| formula | space group | case | functional | remark | result |
|---|---|---|---|---|---|
| LaO4Sb | P2_1/c | H interstitial, under the most favorable growth conditions for the defect | ML-r²SCAN with HSE06 band edges | further charges may be stable | E_form (EF at midgap) 0.10 eV |
| As4In2MgSn | I-42m | Si atom occupying an As lattice site | an ML model of the study of a defect (r²SCAN+rVV10, against HSE06's band edges) | further charges may be stable | E_f(defect) at EF = (EV + EC)/2 for the most favorable chemical potentials 1.70 eV |
| Cs3Sr2TaAl4Te12 | I-43m | Te vacancy, in the growth that favours it most | ML-r²SCAN with HSE06 band edges | further charges may be stable | E_form (EF at midgap) 1.84 eV |
| MoS2 | P63/mmc | Mn on Mo's site, in the growth that favours it most | ML-r²SCAN+rVV10 with HSE06 band edges | further charges may be stable | E_form (EF at midgap) 1.69 eV |
| As2Mg2Se6 | P2_1/c | Br atom occupying a Se lattice site, under the most favorable growth conditions for the defect | ML-r²SCAN+rVV10 with HSE06 band edges | further charges may be stable | E_form (EF at midgap) 1.28 eV |
| ScAlCO | P63mc | B on C's site, in the growth that favours it most | ML-r²SCAN with HSE06 band edges | further charges may be stable | E_form (EF at midgap) 1.89 eV |
| Ba3Ti2O7 | Fmm2 | Cl on O's site, in the growth that favours it most | ML-r²SCAN with HSE06 band edges | further charges may be stable | E_form (EF at midgap) -0.08 eV |
| MgZnSe2 | Pmn21 | Sm on Mg's site | an ML model of the study of a defect (r²SCAN+rVV10, against HSE06's band edges, with one trapped carrier's self-interaction removed) | further charges may be stable | E_f(defect) at EF = (EV + EC)/2 for the most favorable chemical potentials 0.81 eV |
| ordered Ta0.5Nb0.5RuSb | Pm | Nb self-interstitial, under the most favorable growth conditions for the defect | ML-r²SCAN with HSE06 band edges | further charges may be stable | E_form (EF at midgap) 2.82 eV |
| HfZrO4 | Cmmm | F on O's site, in the growth that favours it most | ML-r²SCAN with HSE06 band edges | further charges may be stable | E_form (EF at midgap) -1.44 eV |
| SSeW | P-6m2 | Nb atom occupying a W lattice site, under the most favorable growth conditions for the defect | ML-r²SCAN+rVV10 with HSE06 band edges | further charges may be stable | E_form (EF at midgap) -0.37 eV |
| Al2KPSe2 | P-4m2 | As atom occupying a Se lattice site | an ML model of the study of a defect (r²SCAN, against HSE06's band edges) | further charges may be stable | E_f(defect) at EF = (EV + EC)/2 for the most favorable chemical potentials 0.68 eV |
| MgS | R3m | interstitial Ag, in the growth that favours it most | ML-r²SCAN with HSE06 band edges | further charges may be stable | E_form (EF at midgap) 1.45 eV |
| Br2Cl2GdLaO | P-1 | O self-interstitial, under the most favorable growth conditions for the defect | ML-r²SCAN with HSE06 band edges | further charges may be stable | E_form (EF at midgap) 1.81 eV |
| CdCu2GeSe2Te2 | Fmm2 | Al atom occupying a Ge lattice site, under the most favorable growth conditions for the defect | ML-r²SCAN+rVV10 with HSE06 band edges | further charges may be stable | E_form (EF at midgap) 0.48 eV |
| Hf8PtS24Se3 | Pm | Cl atom occupying a Se lattice site, under the most favorable growth conditions for the defect | ML-r²SCAN+rVV10 with HSE06 band edges | further charges may be stable | E_form (EF at midgap) 0.73 eV |
| AsCs3 | P6_3cm | missing As atom, under the most favorable growth conditions for the defect | ML-r²SCAN+rVV10 with HSE06 band edges | further charges may be stable | E_form (EF at midgap) 0.05 eV |
| O3S | P4/mmm | O self-interstitial, under the most favorable growth conditions for the defect | ML-r²SCAN with HSE06 band edges | further charges may be stable | E_form (EF at midgap) 2.61 eV |
| Cu2MgSiTe4 | I-42m | Zn atom occupying a Cu lattice site, under the most favorable growth conditions for the defect | ML-r²SCAN+rVV10 with HSE06 band edges | further charges may be stable | E_form (EF at midgap) 0.74 eV |
| Al4AsIn3MgN12SnZn2 | P1 | missing N atom | an ML model of the study of a defect (r²SCAN, against HSE06's band edges) | further charges may be stable | E_f(defect) at EF = (EV + EC)/2 for the most favorable chemical potentials 1.39 eV |
| O4TiZn2 | Pnma | Fe atom occupying a Zn lattice site, under the most favorable growth conditions for the defect | ML-r²SCAN with HSE06 band edges | further charges may be stable | E_form (EF at midgap) 0.04 eV |
| Ba3O9Te2 | P6_3/mmc | H interstitial, under the most favorable growth conditions for the defect | ML-r²SCAN with HSE06 band edges | further charges may be stable | E_form (EF at midgap) 0.40 eV |
| BaLa2O4 | Fd-3m | Tb atom occupying a La lattice site, under the most favorable growth conditions for the defect | ML-r²SCAN with HSE06 band edges | further charges may be stable | E_form (EF at midgap) 0.26 eV |
| ordered AlAs0.25P0.75 | P-43m | P self-interstitial, under the most favorable growth conditions for the defect | ML-r²SCAN with HSE06 band edges | further charges may be stable | E_form (EF at midgap) 3.47 eV |
| BaMgO6Sn2 | C2/c | La atom occupying a Ba lattice site, under the most favorable growth conditions for the defect | ML-r²SCAN with HSE06 band edges | further charges may be stable | E_form (EF at midgap) -0.95 eV |
| Al2S4Sr | Fddd | H interstitial, under the most favorable growth conditions for the defect | ML-r²SCAN with HSE06 band edges | further charges may be stable | E_form (EF at midgap) 1.91 eV |
| O8Si3Zn2 | P4_332 | missing Si atom, under the most favorable growth conditions for the defect | ML-r²SCAN with HSE06 band edges | further charges may be stable | E_form (EF at midgap) 5.66 eV |
| FOY | P4/nmm | Sn atom occupying an Y lattice site | an ML model of the study of a defect (r²SCAN, against HSE06's band edges, with one trapped carrier's self-interaction removed) | further charges may be stable | E_f(defect) at EF = (EV + EC)/2 for the most favorable chemical potentials 1.43 eV |
| Zn4O(TaO4)2 | P21/c | Ta on Zn's site, in the growth that favours it most | ML-r²SCAN with HSE06 band edges | further charges may be stable | E_form (EF at midgap) -1.47 eV |
| BiHoO12S3 | C2/c | O self-interstitial, under the most favorable growth conditions for the defect | ML-r²SCAN with HSE06 band edges | further charges may be stable | E_form (EF at midgap) 2.68 eV |
| ordered ZnTe0.5Se0.5 | P3m1 | Ag atom occupying a Se lattice site, under the most favorable growth conditions for the defect | ML-r²SCAN+rVV10 with HSE06 band edges | further charges may be stable | E_form (EF at midgap) 1.88 eV |
| La4Si2O7S3 | I41/amd | F on O's site, in the growth that favours it most | ML-r²SCAN with HSE06 band edges | further charges may be stable | E_form (EF at midgap) 0.60 eV |